Calculated results with some random noise added

Q: What does approximate HSE06 give for C on O's site next to Mg on Si's site in alpha-quartz SiO2 (P3221) (remark: C_O–Mg_Si(-3) may not be converged)?
A: The transition level above valence band (-2/-3) is 6.59 eV.

Task: estimate the approximate HSE06 result for the C(O)-Si(Ga) complex in β-Ga2O3 (remark: C_O–Si_Ga(+5) may not be converged).
Answer: binding energy (positive if they attract) (C_O(+4) + Si_Ga(+1) → C_O–Si_Ga(+5)) -0.96 eV

Task: estimate the approximate HSE06 result for carbon hopping between interstitial positions in zinc-blende GaAs (F-43m) (q=0, unpaired electrons: 2) (remark: The search reached its limit of time before it had tried every likely hop, so a lower path is likelier than usual; If the spin changes on the way, to 0 unpaired electrons, the barrier in r2SCAN could be as low as 0.86 eV; If the spin changes on the way, to 0 unpaired electrons, the barrier in HSE06 could be as low as 0.87 eV).
Answer: migration barrier (in all three dimensions) 1.53 eV

Q: What does approximate HSE06 give for the As(Si)-N(Si) complex in c-Si?
A: The binding energy (positive if they attract) (As_Si(+1) + N_Si(-1) → As_Si–N_Si(0)) is 1.66 eV.

Task: estimate the approximate r²SCAN result for lithium hopping between interstitial positions in monoclinic ZrO2 (P21/c) (q=+1).
Answer: migration barrier (within the (1 0 0) plane) 1.59 eV

Q: What does approximate HSE06 give for the Si(Hf)-Ta(Hf) complex in polar orthorhombic HfO2 (Pca21) (remark: some electrons of Si_Hf–Ta_Hf(-4) may be the host's own; the host may rearrange around Si_Hf–Ta_Hf(-4))?
A: The binding energy (positive if they attract) (Si_Hf(-2) + Ta_Hf(-2) → Si_Hf–Ta_Hf(-4)) is 0.13 eV.

Q: What does approximate HSE06 give for the Al(In)-Ga(In) complex in cubic In2O3?
A: The binding energy (positive if they attract) (between neutral defects) is 0.09 eV.

Q: What does approximate HSE06 give for La on Zr's site next to Si on Hf's site in HfZrO4 (Pc) (an ordered alloy)?
A: The transition level above valence band (0/-1) is 0.79 eV.

Q: What does approximate HSE06 give for the N(O)-H(i) complex in MgO (Fm-3m)?
A: The binding energy (positive if they attract) (N_O(-1) + H_i(-1) → N_O–H_i(-2)) is -0.24 eV.

Q: What does approximate HSE06 give for the Sn(In)-V(Ga) complex in CuAu-I ordered InGaAs2 (P-4m2) (ordered arrangement of the alloy atoms) (remark: Sn_In–v_Ga can rearrange into a lower defect; v_Ga can rearrange into a lower defect)?
A: The binding energy (positive if they attract) (Fermi level at the conduction band's bottom) is 0.91 eV.

Task: estimate the approximate HSE06 result for the Ga(Al)-O(i) complex in sapphire (Al2O3) (remark: some electrons of Ga_Al–O_i(-4) may be the host's own; Ga_Al–O_i(-4) may not be converged; some electrons of Ga_Al(-2) may be the host's own).
Answer: binding energy (positive if they attract) (Ga_Al(-2) + O_i(-2) → Ga_Al–O_i(-4)) 0 eV

Task: estimate the approximate HSE06 result for the F(N)-Sc(Ga) complex in hexagonal GaN.
Answer: binding energy (positive if they attract) (Fermi level at the conduction band's bottom) 0.44 eV